# Machine-learning estimates for materials that may not exist (not first-principles results)

Sr2Si (distrontium silicide) [Fm-3m], La_Sr defect | ML-r2SCAN with HSE06 band edges (remark: further charges may be stable) | charge-state transition level (0/+) referenced to the VBM: 0.86 eV
CdZr on amorphous Al2O3 with 4.5 O/nm² between them | ML-r2SCAN (remark: a learned potential made the glass) | work per unit area to separate the interface without relaxation: 2.69 J m⁻²
Nb3InN (010) [Cmcm] | ML-r2SCAN | WF: 4.36 eV
SrGa2Se4 (strontium selenogallate) [P-42m], Se_Ga defect | ML-HSE06 (remark: further charges may be stable) | charge-state transition level (-/0) referenced to the VBM: 1.17 eV
Y3GaO6 [Cmc2_1] | ML-r2SCAN0 | static εr: 12.5
NbC(100)/monolayer BiOCl contact | ML-r2SCAN+rVV10 with HSE06 band edges (remark: this method failed a lab check) | barrier height ΦBn: -0.45 eV
CuInGeSe4 [I-4], Co_In defect | ML-DD-RSH-CAM (remark: further charges may be stable) | charge-state transition level (-/0) referenced to the VBM: 0.43 eV
interface of GaAs1−xPx (x = 0.125) with Ge, strained to GaAs (110) | ML-HSE06 with spin–orbit coupling (remark: this method failed a lab check) | Ev(GaAs0.875P0.125) - Ev(Ge): -0.63 eV